Machine-learning estimates, not calculations

Formula	System	Functional	Result
CuAu-I ordered InGaAs2	Mn on Ga's site next to interstitial Li, an ordered alloy	ML-estimated HSE06	binding energy with the Fermi level at mid-gap 0.45 eV
wurtzite ZnO	carbon at an oxygen site next to a potassium atom at an interstitial site	surrogate HSE06	binding energy when E_F lies at the valence band's top -1.13 eV